# Predictions of a model fitted to DFT for real and hypothetical materials (not simulated directly)

When MgRhIrBr (space group F-43m) is calculated with ML-r2SCAN, the visible transmittance T_vis at a film thickness of 10 nm is 30 %.

We ran ML-r2SCAN on Mo3AgSr4 (space group P4/mmm) and found that its visible transmittance T_vis at a film thickness of 10 nm is 32 %.

We ran ML-r2SCAN on FeSeSb6 (space group C2/m) and found that its visible transmittance T_vis at a film thickness of 10 nm is 14 %.

When Al5Zn (space group Cmmm) is calculated with ML-r2SCAN, the visible transmittance T_vis at a film thickness of 10 nm is 7.0 %.

When ZrZn12CuRh2 (space group I4/mmm) is calculated with ML-r2SCAN, the visible transmittance T_vis at a film thickness of 10 nm is 26 %.

We ran ML-r2SCAN on Zr2Pd2Ag2InMn (space group P-4m2) and found that its visible transmittance T_vis at a film thickness of 10 nm is 33 %.

We ran ML-r2SCAN on AgCuBaSi2 (space group I-4m2) and found that its visible transmittance T_vis at a film thickness of 10 nm is 39 %.

When Sn4Ga3Ca3 (space group Amm2) is calculated with ML-r2SCAN, the visible transmittance T_vis at a film thickness of 10 nm is 18 %.

We ran ML-r²SCAN+rVV10 on Ti2Te3 (space group Imma) and found that its visible transmittance T_vis at a film thickness of 10 nm is 37 %.

When RhSn4S8 (space group R-3m) is calculated with ML-r2SCAN, the visible transmittance T_vis at a film thickness of 10 nm is 58 %.

We ran ML-r2SCAN on Y3Ru3Ga (space group Cmcm) and found that its visible transmittance T_vis at a film thickness of 10 nm is 21 %.

We ran ML-r2SCAN on Ni5Cu7Al4Hf2La4 (space group C2/m) and found that its visible transmittance T_vis at a film thickness of 10 nm is 25 %.

We ran ML-r2SCAN on Ba2RhMnGa (space group P4/nmm) and found that its visible transmittance T_vis at a film thickness of 10 nm is 38 %.

When Cu4Mg7Ba3 (space group C2/m) is calculated with ML-r2SCAN, the visible transmittance T_vis at a film thickness of 10 nm is 36 %.

We ran ML-r2SCAN on NiCuScLiS4 (space group P1) and found that its visible transmittance T_vis at a film thickness of 10 nm is 57 %.

We ran ML-r2SCAN on Cr6MnSe2 (space group P-62m) and found that its visible transmittance T_vis at a film thickness of 10 nm is 24 %.

We ran ML-r²SCAN+rVV10 on Cu2Sb4Pt2Se11 (space group C2/m) and found that its visible transmittance T_vis at a film thickness of 10 nm is 27 %.

When ZnIn5Mg2 (space group Cmcm) is calculated with ML-r2SCAN, the visible transmittance T_vis at a film thickness of 10 nm is 14 %.

When Hf5In (space group P-62m) is calculated with ML-r2SCAN, the visible transmittance T_vis at a film thickness of 10 nm is 21 %.

When Tb6ZnAl2 (space group P4/mmm) is calculated with ML-r2SCAN, the visible transmittance T_vis at a film thickness of 10 nm is 26 %.

When InTi2Sc (space group Cmcm) is calculated with ML-r2SCAN, the visible transmittance T_vis at a film thickness of 10 nm is 26 %.

When Cu2Y2La (space group P4/mbm) is calculated with ML-r2SCAN, the visible transmittance T_vis at a film thickness of 10 nm is 34 %.

When Ta3IrAl2C (space group P-3) is calculated with ML-r2SCAN, the visible transmittance T_vis at a film thickness of 10 nm is 21 %.

When AgTe2 (space group C2/m) is calculated with ML-r2SCAN, the visible transmittance T_vis at a film thickness of 10 nm is 33 %.

When Zn8AuPt3 (space group I4/mmm) is calculated with ML-r2SCAN, the visible transmittance T_vis at a film thickness of 10 nm is 33 %.

When Rh3Ru3Ni13Ta13 (space group P-6m2) is calculated with ML-r2SCAN, the visible transmittance T_vis at a film thickness of 10 nm is 16 %.

When AlFeIrNi (space group Pmmm) is calculated with ML-r2SCAN, the visible transmittance T_vis at a film thickness of 10 nm is 19 %.

We ran ML-r2SCAN on Y3Ge5Cu6 (space group I422) and found that its visible transmittance T_vis at a film thickness of 10 nm is 24 %.

When AlAu3Cu4 (space group P4/mmm) is calculated with ML-r2SCAN, the visible transmittance T_vis at a film thickness of 10 nm is 40 %.

We ran ML-r2SCAN on Sn2Zn2Zr (space group Cmcm) and found that its visible transmittance T_vis at a film thickness of 10 nm is 13 %.

When ScAu2Al2 (space group C2/m) is calculated with ML-r2SCAN, the visible transmittance T_vis at a film thickness of 10 nm is 21 %.

When Au4BeSrSi2 (space group R-3m) is calculated with ML-r2SCAN, the visible transmittance T_vis at a film thickness of 10 nm is 28 %.